Machine-learning estimates, not calculations

{"compound": "monoclinic HfO2", "space_group": "P21/c", "system": "Cu on Hf's site next to Se on O's site", "method": "ML-estimated HSE06", "remark": "shallow levels aren't counted", "location of ε(+3/+1) above the valence band edge [eV]": 1.61}
{"compound": "HfZrO4", "space_group": "Pc", "system": "nearest-neighbor pair of Sr on the Hf site and Al on the Zr site, an ordered alloy", "method": "ML-HSE06", "remark": "shallow levels aren't counted", "0/-1 thermodynamic level (from VBM) [eV]": 1.06}
{"compound": "3C-SiC", "system": "one Mg atom in place of a host Si atom paired with Ag substituting for C at nearest-neighbour distance", "method": "surrogate HSE06", "remark": "shallow levels aren't counted", "energy of the +1/0 transition above the valence band top [eV]": 0.88}
{"compound": "diamond cubic Si", "space_group": "Fd-3m", "system": "first-neighbour pair formed by Al at a site normally held by Si and Ga occupying one Si site", "method": "ML-HSE06", "remark": "shallow levels aren't counted", "0/-1 level, VBM-referenced [eV]": 0.41}
{"compound": "monoclinic ZrO2", "system": "nearest-neighbor pair of a Sn atom occupying a Zr site and a Ge atom occupying a Zr site", "method": "ML-estimated HSE06", "remark": "shallow levels aren't counted", "transition level above valence band (+1/0) [eV]": 0.6}
{"compound": "cubic Y2O3", "space_group": "Ia-3", "system": "nearest-neighbour pair of one Mg atom in place of a host Y atom and Zr occupying one Y site", "method": "surrogate HSE06", "remark": "shallow levels aren't counted", "transition level for -1/-2 relative to the VBM [eV]": 5.55}
{"compound": "sapphire (Al2O3)", "system": "nearest-neighbour configuration of a single Se atom replacing O and Nb at a site normally held by Al", "method": "surrogate HSE06", "remark": "shallow levels aren't counted", "transition level above valence band (+1/0) [eV]": 4.96}
{"compound": "wurtzite GaN", "space_group": "P63mc", "system": "1NN complex of substitutional Sn on the Ga site with one C atom in an interstitial position", "method": "ML-HSE06", "remark": "shallow levels aren't counted", "+1/0 charge-state transition energy above the VBM [eV]": 2.33}